Machine-learning estimates, not calculations

At the ML-HSE06 level, a N–P defect pair (N_O–P_Hf) in monoclinic HfO₂ in #14 (remark: shallow levels aren't counted) shows a (+4/+5) defect level above the top of the valence band of 0.7 eV.